Predictions of a model fitted to DFT for possibly hypothetical materials (not simulated directly).

formula, symmetry, case, method, remark, result
glassy Sb₀.₄₄Ta₀.₃₇Si₀.₁₉, -, -, ML-r2SCAN with HSE06's shift, a learned potential made the glass; this method failed a lab check, predicted Tauc gap 1.72 eV
Mg3 O19 Pd5 Ti3, #2, -, ML-r2SCAN+U, -, bulk modulus 135 GPa
Mg3Cu3Ga8, Immm, (011) surface, ML-r2SCAN, -, surface energy 0.88 J/m2
Ce2 Cs2 Pa1 Se6, #12, "V_Cs center, at the chemical potential limit most favorable to the defect", ML-r2SCAN with HSE06 band edges, further charges may be stable, formation energy with Fermi level in mid gap 0.27 eV
glassy S₀.₃₉Ge₀.₃₅In₀.₂₆, -, -, ML-r2SCAN+rVV10, a learned potential made the glass, density 4.72 g/cm³
Li1 Pb2 S5 U1, #36, "V_Pb migration, ion charge: 1, path: the easiest", ML-HSE06 on a learned potential's paths, -, migration barrier 1.03 eV
Al1 Ge1 N5 Sn2, #8, -, ML-HSE06, -, predicted band gap 2.18 eV
tetragonal CsAgCl₂, -, -, ML-r2SCAN+rVV10, -, hole mass 1.58 m_e
Be4 N4 Ti1, #15, -, ML-HSE06, -, predicted band gap 2.52 eV
Ti3V on amorphous HfO2, -, -, ML-r2SCAN, a learned potential made the glass, unrelaxed work of separation 4.18 J/m²
crystalline PtW/amorphous SiO₂, -, -, ML-r2SCAN, a learned potential made the glass, unrelaxed work of separation 1.29 J/m²
In4 N4 Sc11, #187, -, ML-r2SCAN, -, shear modulus 72 GPa
Bi₃Y/amorphous ZrO₂, -, -, ML-r2SCAN, a learned potential made the glass, unrelaxed work of separation 1.43 J/m²
C2 Cu1 Y2, #139, (101) facet, ML-r2SCAN+rVV10, -, surface energy 1.74 J/m2
Mo₃B₂ (201) (P4/mbm)/Ba₃In₂O₆ (001) (I4/mmm) contact, -, -, ML-r2SCAN+rVV10 with HSE06 band edges, this method failed a lab check, electron barrier -0.35 eV
glassy Se₀.₆₄Si₀.₂₂Te₀.₁₄, -, -, an ML model of a learned potential, -, density 3.68 g/cm³
Ca2 Cd1 Mn1 S2 Se2, #5, Al_Mn center, ML-r2SCAN with HSE06 band edges, further charges may be stable, transition level above valence band (0/-1) 2.76 eV
NaInP2O7, P21/c, (001) surface, ML-r2SCAN, -, surface energy 0.77 J/m2
Pd₂B (101) (Pnnm) on an Au₂O₃ (100) (Fdd2) substrate, -, -, ML-r2SCAN+rVV10, this method failed a lab check, work of separation 3.05 J/m²
Ag4 Cd1 Ge1 Si1 Te8 Zn1, #2, -, ML-r2SCAN+rVV10, -, hole mass 0.61 m_e
N2 O3 Zr3, #63, -, ML-r2SCAN, -, electronic permittivity by r2SCAN 5.42
Ga4 Ge23 La3 Y9, #160, -, ML-r2SCAN, -, plasma frequency 2.32 eV
glassy Ge₀.₅₈N₀.₄₂, -, -, ML-r2SCAN, a learned potential made the glass, density 4.91 g/cm³
Ba6Ca2Mg6Pt3Au5, Fm-3m, -, ML-r2SCAN, -, predicted band gap 0.00 eV